Surrogate-model predictions

| Compound | Symmetry | Case | Functional | Remark | Result |
|---|---|---|---|---|---|
| zincblende SeZn | - | diffusion of interstitial platinum, q=0 | ML-estimated r2SCAN | - | migration barrier 0.67 eV |
| beta-Ga2O3 | C2/m | Ta on Ga's site next to interstitial O | ML-estimated HSE06 | - | binding energy (positive if they attract) (between neutral defects) 3.45 eV |
| hexagonal La2O3 | P-3m1 | strontium substitutional on lanthanum paired with a carbon substitutional on lanthanum | ML-estimated HSE06 | - | binding energy (positive if they attract) (C_La(-5) + Sr_La(-1) → C_La–Sr_La(-6)) -0.35 eV |
| monoclinic ZrO2 | P21/c | W on Zr's site next to interstitial Be | ML-predicted HSE06 | - | binding energy (positive if they attract) (W_Zr(0) + Be_i(+2) → W_Zr–Be_i(+2)) 0.34 eV |
| monoclinic HfO2 | - | niobium substitutional on hafnium paired with an indium substitutional on hafnium | surrogate HSE06 | - | binding energy (positive if they attract) (Fermi level at the host's own trapped hole's level) -0.12 eV |
| cubic In2O3 | - | arsenic substitutional on oxygen paired with an arsenic substitutional on oxygen | ML-predicted HSE06 | - | binding energy (positive if they attract) (Fermi level at the conduction band's bottom) 0.74 eV |
| zincblende AlAs | F-43m | nickel substitutional on aluminum paired with an indium substitutional on aluminum | ML-HSE06 | shallow levels aren't counted | transition level above valence band (+1/0) 0.09 eV |
| ZB AsGa | - | phosphorus substitutional on gallium paired with a carbon substitutional on arsenic | ML-estimated HSE06 | - | binding energy (positive if they attract) (C_As(-1) + P_Ga(+1) → C_As–P_Ga(0)) 0.46 eV |
| rocksalt MgO | - | vanadium interstitial defect paired with a niobium substitutional on magnesium | surrogate HSE06 | - | binding energy (positive if they attract) (between neutral defects) 1.36 eV |
| beta-N4Si3 | - | selenium substitutional on nitrogen paired with a scandium substitutional on silicon | ML-estimated HSE06 | shallow levels aren't counted | transition level below conduction band (0/-2) 0.63 eV |
| zircon-type HfO4Si | - | potassium interstitial defect paired with a tantalum substitutional on hafnium | estimated HSE06 | - | binding energy (positive if they attract) (Ta_Hf(0) + K_i(+1) → Ta_Hf–K_i(+1)) 0.36 eV |
| diamond-cubic Ge | - | oxygen interstitial defect paired with a cobalt interstitial defect | estimated HSE06 | - | binding energy (positive if they attract) (Fermi level at the valence band's top) 0.35 eV |
| sinoite (N2OSi2) | - | tellurium substitutional on oxygen paired with a chlorine substitutional on nitrogen | surrogate HSE06 | shallow levels aren't counted | transition level above valence band (0/-2) 5.66 eV |
| 2H-AlN | - | oxygen substitutional on nitrogen paired with an indium substitutional on aluminum | ML-predicted HSE06 | - | binding energy (positive if they attract) (In_Al(0) + O_N(-1) → In_Al–O_N(-1)) 1.22 eV |
| BeO | P63mc | C migration by the vacancy mechanism, wurtzite, on O's site, paired with a vacancy of O, charge +2 | estimated r2SCAN | - | migration barrier 2.81 eV |
| Si | Fd-3m | W migration by the interstitial mechanism, diamond-cubic, charge +1 | ML-estimated r2SCAN | - | migration barrier 1.54 eV |
| rutile O2Sn | P4_2/mnm | cobalt interstitial defect paired with a gallium substitutional on tin | ML-HSE06 | shallow levels aren't counted | transition level above valence band (+1/0) 2.65 eV |
| quartz (O2Si) | P3_221 | vanadium interstitial defect paired with a tin substitutional on silicon | ML-HSE06 | - | binding energy (positive if they attract) (Sn_Si(-1) + vanadium_i(-1) → Sn_Si–vanadium_i(-2)) 0.81 eV |
| zincblende GaSb | - | migration of the Ge_Ga–V_Ga pair, q=0 | surrogate r2SCAN | - | migration barrier 1.58 eV |
| tetragonal GeO2 | - | manganese interstitial defect paired with a fluorine interstitial defect | estimated HSE06 | - | binding energy (positive if they attract) (between neutral defects) 3.07 eV |
| HfZrO4 | Pc | B migration by the interstitial mechanism, ordered ferroelectric, charge +1 | surrogate r2SCAN | - | migration barrier 1.24 eV |
| θ-Al2O3 | C2/m | B on Al's site next to Fe on Al's site | ML-estimated HSE06 | - | binding energy (positive if they attract) (B_Al(0) + Fe_Al(-1) → B_Al–Fe_Al(-1)) 0.26 eV |
| InGaZnO4 | P2/m | Ta on In's site next to interstitial vanadium (V, which isn't a vacancy), an ordered alloy | ML-predicted HSE06 | - | binding energy (positive if they attract) (Fermi level at the valence band's top) -1.41 eV |
| C | Fd-3m | Be on C's site next to interstitial Co | surrogate HSE06 | - | binding energy (positive if they attract) (Be_C(0) + Co_i(+1) → Be_C–Co_i(+1)) 2.59 eV |